Machine-learning estimates, not calculations

{"formula": "cubic Ag2O(110) covered by cubic RbBr(110)", "xc": "surrogate r2SCAN+rVV10", "work of separation [J/m²]": 0.88}
{"formula": "Fd-3m HfW2(100) on C2/c BiO2(100)", "xc": "surrogate r2SCAN+rVV10", "remark": "this method failed a lab check: work of separation", "work of separation [J/m²]": 6.58}
{"formula": "Immm LiC(101) on P-4m2 HgCdTe2(100) [zincblende (110)]", "xc": "surrogate r2SCAN+rVV10", "work of separation [J/m²]": 0.33}
{"formula": "tetragonal Mo2N(001) covered by Cu3Au-type HfIr3(100)", "xc": "surrogate r2SCAN+rVV10", "work of separation [J/m²]": 4.5}
{"formula": "P63/mmc Ti2GaC(10-10) on Fm-3m KCl(110)", "xc": "surrogate r2SCAN+rVV10", "remark": "this method failed a lab check: work of separation", "work of separation [J/m²]": 0.45}
{"formula": "α-SrTa2O6(001) covered by cubic BaF2(110)", "xc": "surrogate r2SCAN+rVV10", "work of separation [J/m²]": 0.8}
{"formula": "polar orthorhombic ZrO2(210) covered by tetragonal CuAlS2(101)", "xc": "surrogate r2SCAN+rVV10", "work of separation [J/m²]": 1.27}
{"formula": "P21/c ZrO2(111) on P63mc KSnAs(10-10)", "xc": "surrogate r2SCAN+rVV10", "work of separation [J/m²]": 0.65}
{"formula": "tetragonal Nb3B2(100) covered by hexagonal PtSn(10-11)", "xc": "surrogate r2SCAN+rVV10", "work of separation [J/m²]": 3.86}
{"formula": "Pm-3m SrMg(110) on P63/m Nb3Se4(10-10)", "xc": "surrogate r2SCAN+rVV10", "work of separation [J/m²]": 1.38}
{"formula": "tetragonal Mo3B2(201) covered by cubic YPd3(100)", "xc": "surrogate r2SCAN+rVV10", "work of separation [J/m²]": 3.67}
{"formula": "Sc(0001)–Ta2O5(111) interface", "xc": "surrogate r2SCAN+rVV10", "remark": "this method failed a lab check: a work of adhesion's change between two substrates", "work of separation [J/m²]": 2.61}
{"formula": "FeSi-type PdGa(111) covered by cubic PtAl(111)", "xc": "surrogate r2SCAN+rVV10", "work of separation [J/m²]": 3.74}
{"formula": "cubic ZnTe(110) covered by cubic PdCu3(110)", "xc": "surrogate r2SCAN+rVV10", "remark": "this method failed a lab check: work of separation", "work of separation [J/m²]": 1.56}
{"formula": "hexagonal Sr(0001) covered by CuAu-type NbIr(101)", "xc": "surrogate r2SCAN+rVV10", "work of separation [J/m²]": 2.14}
{"formula": "P63/mmc Os(10-11) on Pna21 CdP2(100)", "xc": "surrogate r2SCAN+rVV10", "remark": "this method failed a lab check: work of separation", "work of separation [J/m²]": 2.71}